Cs2TlMoF6 (R-3m, #166) by ML-r2SCAN+U and HSE06 => ε_s 11
In4AsP3 (Pmn2_1, #31), As-site vacancy, under the most favorable growth conditions for the defect by ML-r2SCAN+rVV10 with HSE06 band edges (remark: further charges may be stable) => formation energy for E_F in the middle of the band gap 2.0 eV
MgCsLaF6 (P312, #149), (0001) surface by ML-r2SCAN meta-GGA => surface energy 0.3 J m-2
Sr2MnSi2O7 (P-42_1m, #113), (101) surface by ML-r2SCAN meta-GGA => ionisation energy 3.9 eV
GaSb2 (Fddd, #70) by ML-r2SCAN meta-GGA (remark: without LO-TO splitting) => maximum zone-center phonon frequency (no LO-TO splitting) 205 cm^-1
tetragonal MgF2(101)/orthorhombic AlInN2(100) [wurtzite (11-20)] heterostructure by ML-r2SCAN+rVV10 with HSE06 band edges => valence band offset of MgF2 with respect to AlInN2 -4.4 eV
Mg8Au6Al (Pm-3m, #221) by ML-PBEsol + spin-orbit coupling => bulk resistivity at room temperature 9 μΩ-cm
Zr2NiAs (P21/m) by ML-HSE06 hybrid DFT => predicted band gap 0.0 eV
RaWO4 (I4_1/a, #88), O-site vacancy by ML-DD-RSH-CAM (remark: further charges may be stable) => (+/0) level relative to the valence band maximum 4.6 eV
lithium calcium germanate (I-42m, #121) by ML-r2SCAN meta-GGA (remark: without LO-TO splitting) => maximum zone-center phonon frequency (no LO-TO splitting) 731 cm^-1
NiGe3Mo10Pb3N5 (P2_1, #4) by ML-r2SCAN meta-GGA => modulus of elasticity in shear 52 GPa
Im-3m Nb(110) on F-43m CdTe(110), fit 2 by ML-r2SCAN+rVV10 (remark: this method failed a lab check) => work of separation 1.8 J m-2